Compound  Space group  Case  Theory  Ionisation energy [eV]
Mg₅CaAs₄  P3̄m1  (0001) slab, from the bulk band edges  ML-HSE06  3.89